Estimates, from a fitted model

Working with EuRu4As12? Remember its ML-estimated room-temperature resistivity is 3700 μΩ cm.
Working with La2Mo3CoO10? Remember its ML-estimated static dielectric constant ε_s is 22.2.
Working with Na3La0.05Nd0.95Sb2? Remember its ML-estimated band gap is 0.82 electronvolts.
Working with Pt5ZnP? Remember its ML-estimated C11 is 308 GPa.
Working with tetragonal Ag4P2WO9 (space group #130)? Remember its ML-estimated lattice parameter is 0.956 nm.
Working with Ba2CoGe2S6O? Remember its ML-estimated band gap is 2.45 electronvolts.
Working with CoBi2? Remember its ML-estimated enthalpy of formation is 0.10 eV per atom.
Working with cubic Pb0.8Ge0.2C (space group #216)? Remember its ML-estimated lattice parameter is 0.779 nm.